Learned estimates of DFT results for known or invented materials.

ordered Al3Br0.75Cl5.25N (space group #1)
functional: ML-r2SCAN+SOC
valence-band spin-splitting coefficient α: 0.0822 eV Å

Y2HfThO7 (space group #74)
functional: ML-r2SCAN+SOC
valence-band spin-splitting coefficient α: 0.0000 eV Å